Neither calculated nor measured, every value below is a machine-learned model's estimate of what the named method would find. Some random noise has been added.

This section concerns silicon containing an extra Fe atom between lattice sites attached to a vacant site bordered by one B in substitutional positions, whose neutral-interstitial binding energy in ML-estimated HSE06 is 4.1 eV.
ML-estimated HSE06 predicts the defect-defect binding energy for a complex of one N atom in place of a host O atom and one Zr atom in place of a host Ga atom at nearest-neighbour separation in β-Ga2O3 (remark: all defects neutral) to be 1.9 eV.
ML-estimated HSE06 predicts the pair binding energy (neutral charge states, negative if unbound) for the Si_Se substitutional defect next to one Na atom adsorbed on the sheet in monolayer WSe2 to be 2.4 eV.
The pairwise binding energy obtained with ML-estimated HSE06 for the nearest-neighbour pair of the Br-on-Ge substitution and F substituting for Ge in SiGe (F-43m) (remark: all defects neutral) is 2.5 eV.
For Sc at an interstitial site held at the dopant-decorated vacancy B2V in silicon (remark: all defects neutral), the interstitial-to-cluster binding energy expected from ML-estimated HSE06 is 4.4 eV.
Density functional theory with ML-estimated HSE06 puts the pair binding energy for the nearest-neighbour pair of a single Mo atom replacing Sn and one F atom in an interstitial position in rutile SnO2 (remark: all defects neutral) at about 2.5 eV.
According to ML-estimated HSE06, the neutral-pair binding energy (positive when the pair is more stable than its separate neutral parts) for Sn occupying one Zr site and Ge occupying one Zr site on neighbouring sites in monoclinic ZrO2 equals 0.3 eV.
Going by ML-estimated HSE06, the pair stabilization energy (energy saved by combining two neutral defects into a neutral complex) for the vanadium interstitial directly beside Pd occupying one Sc site in Sc2O3 should be 3.9 eV.
We report the ML-estimated r2SCAN best-site segregation energy (interface minus semiconductor interior) for Bi substituting for Si sitting between the HfGe2 film and the Si(001) surface (remark: an idealized interface) as -0.92 eV.
